Rough figures, taken from calculations and perturbed at random

c-elemental silicon, substitutional Te neighboring substitutional Se by approximate HSE06 → binding energy (> 0 is attractive) for Se_Si[0] + Te_Si[1+] -> (Se_Si–Te_Si)[1+] 0.97 eV
beta-trisilicon tetranitride, Mg-on-Si substitution neighboring a C-on-Si substitution by approximate HSE06 (remark: some electrons of C_Si–Mg_Si(-4) may be the host's own; C_Si–Mg_Si(-4) may not be converged; C_Si(-4) can rearrange into a lower defect; some electrons of C_Si(-4) may be the host's own; C_Si(-4) may not be converged) → binding energy (> 0 is attractive) for Fermi level at the conduction band minimum -1.73 eV
m-hafnium(IV) oxide, La-on-Hf substitution neighboring an Al-on-Hf substitution by approximate HSE06 (remark: the host may rearrange around Al_Hf–La_Hf(+1); a lower state of Al_Hf–La_Hf(+1) may be missing; the host may rearrange around Al_Hf(+1)) → binding energy (> 0 is attractive) for Al_Hf[1+] + La_Hf[0] -> (Al_Hf–La_Hf)[1+] 1.85 eV
h-boron nitride, Si-on-B substitution neighboring a Be-on-B substitution by approximate HSE06 → binding energy (> 0 is attractive) for Be_B[1-] + Si_B[1+] -> (Be_B–Si_B)[0] 0.93 eV
diamond (carbon), substitutional S neighboring substitutional Mg by approximate HSE06 → binding energy (> 0 is attractive) for Fermi level in the middle of the gap 5.61 eV